Properties predicted by machine learning for materials that may not exist (not first-principles results).

We ran ML-r2SCAN+U on SrV₂O₆(0001) (P3) and found that its energy of occupied surface states above the valence band maximum is 0.18 eV.
When SnS₃(201) (P4̄2₁m) is calculated with ML-DFT-r2SCAN, the energy of occupied surface states above the valence band maximum is 0.19 eV.
When MgIn₂SnO₆(001) (P4̄m2) is calculated with ML-DFT-r2SCAN, the energy of occupied surface states above the valence band maximum is 0.35 eV.
When BaGa₂O₄(110) (Fd3̄m) is calculated with ML-DFT-r2SCAN, the energy of occupied surface states above the valence band maximum is 0.43 eV.
We ran ML-r2SCAN+U on the (11-24) surface of SrNpTiO6 (P-31c) and found that its energy of occupied surface states above the valence band maximum is 0.44 eV.
We ran ML-DFT-r2SCAN on Rb₂Si₂O₅(110) (P2₁/c) and found that its energy of occupied surface states above the valence band maximum is 0.8 eV.
When Dy₃CoSbS₇(101̄0) (P6₃) is calculated with ML-DFT-r2SCAN, the energy of occupied surface states above the valence band maximum is 0.15 eV.
We ran ML-DFT-r2SCAN on Zn₃Sc(BO₃)₃(21̄1̄3) (R3̄) and found that its energy of occupied surface states above the valence band maximum is 0.7 eV.
We ran ML-DFT-r2SCAN on MgCaF₄(011̄8) (R3̄m) and found that its energy of occupied surface states above the valence band maximum is 0.40 eV.
When NbVO₅(110) (Pbcn) is calculated with ML-DFT-r2SCAN, the energy of occupied surface states above the valence band maximum is 0.6 eV.
When VS(100) (Cmcm) is calculated with ML-DFT-r2SCAN, the energy of occupied surface states above the valence band maximum is 0.13 eV.
We ran ML-DFT-r2SCAN on Gd₃In₅O₁₂(21̄1̄3) (P31m) and found that its energy of occupied surface states above the valence band maximum is 0.53 eV.
When CaMnSO₆(0001) (P312) is calculated with ML-r2SCAN+U, the energy of occupied surface states above the valence band maximum is 0.28 eV.
When ZnBi₂S₄(114) (I4̄) is calculated with ML-DFT-r2SCAN, the energy of occupied surface states above the valence band maximum is 0.24 eV.
We ran ML-DFT-r2SCAN on SrRuO₄(001) (I4₁/a) and found that its energy of occupied surface states above the valence band maximum is 0.19 eV.
We ran ML-r2SCAN+rVV10 on the (110) surface of K4HfTe4 (P42/nmc) and found that its energy of occupied surface states above the valence band maximum is 0.22 eV.
We ran ML-DFT-r2SCAN on CaBi₂B₄O₁₀(100) (P1) and found that its energy of occupied surface states above the valence band maximum is 0.37 eV.
When the (01-15) surface of RbPd2Se3 (R-3m) is calculated with ML-r2SCAN+rVV10, the energy of occupied surface states above the valence band maximum is 0.25 eV.
When CaMoO₄(111̄) (P2/c) is calculated with ML-DFT-r2SCAN, the energy of occupied surface states above the valence band maximum is 0.22 eV.
When Cu₂₃VO₂₄(001) (P1̄) is calculated with ML-r2SCAN+U, the energy of occupied surface states above the valence band maximum is 0.18 eV.
When the (010) surface of Rb2TaSe(P2Se7) (P212121) is calculated with ML-r2SCAN+U, the energy of occupied surface states above the valence band maximum is 0.23 eV.
We ran ML-DFT-r2SCAN on B₂O₂S(101) (C2) and found that its energy of occupied surface states above the valence band maximum is 0.6 eV.
We ran ML-r2SCAN+U on the (10-1) surface of Fe2O(SeO4)2 (C2/m) and found that its energy of occupied surface states above the valence band maximum is 0.20 eV.
When Cr₂WO₅(101̄) (C2/m) is calculated with ML-DFT-r2SCAN, the energy of occupied surface states above the valence band maximum is 0.20 eV.
We ran ML-r2SCAN+U on Rb₂NaNiF₆(110) (I4/mmm) and found that its energy of occupied surface states above the valence band maximum is 0.24 eV.
When Rb₂AgCl₅(110) (Pnma) is calculated with ML-r2SCAN+rVV10, the energy of occupied surface states above the valence band maximum is 0.20 eV.
When C₈H₁₄N₂O₇(001) (P1̄) is calculated with ML-DFT-r2SCAN, the energy of occupied surface states above the valence band maximum is 0.20 eV.
When MgSiO₃(100) (P2₁/c) is calculated with ML-DFT-r2SCAN, the energy of occupied surface states above the valence band maximum is 0.40 eV.
When RbAgO(113) (P4/nmm) is calculated with ML-DFT-r2SCAN, the energy of occupied surface states above the valence band maximum is 0.23 eV.
We ran ML-r2SCAN+rVV10 on NiYCuSe₃(011) (Cmcm) and found that its energy of occupied surface states above the valence band maximum is 0.23 eV.
When CdBeBr₄(121) (Pnma) is calculated with ML-DFT-r2SCAN, the energy of occupied surface states above the valence band maximum is 0.39 eV.
When PbPaF₆(110) (Fm3̄m) is calculated with ML-DFT-r2SCAN, the energy of occupied surface states above the valence band maximum is 0.39 eV.